ML estimates for real and hypothetical materials (not first-principles results)

Compound	Method	Remark	Average cation CN
melt-quenched amorphous La2O3-Nb2O5 (30 mol% Nb2O5, balance La2O3)	ML-r2SCAN+rVV10	a learned potential made the glass	6.64
melt-quenched amorphous HfO2-GeO2-La2O3-TiO2 (34.4 mol% GeO2, 11.1 mol% La2O3 and 6.7 mol% TiO2, balance HfO2)	ML-r2SCAN+rVV10	a learned potential made the glass	5.84